ML-r2SCAN predicts that Sn as a dilute alloying solute in Ag has an E_sol relative to the pure solute element of 0.0 eV.
ML-r2SCAN predicts that a dilute Nb solute in Au in Fm-3m has an E_sol relative to the pure solute element of 0.1 eV.
ML-r2SCAN gives a dilute Ag solute in Ni in Fm-3m an E_sol relative to the pure solute element of 1.3 eV.
ML-r2SCAN predicts that Sn as a dilute alloying solute in Ru in No. 194 has an E_sol relative to the pure solute element of 0.8 eV.